Estimates, from a fitted model

Example 2.3. K₄Zr₃Se₁₄ has an ML-estimated bandgap of 1.89 electron-volts.
One useful number: P0.96Ge0.04 has an ML-estimated band gap of 2.11 eV.
The ML-estimated forbidden gap of Cu₃NaTi₂O₆ (C2/c) is 2.4 eV at ambient temperature.
Students should remember that Sb₄Pb₉S₁₅ has an ML-estimated energy gap of 1.2 eV.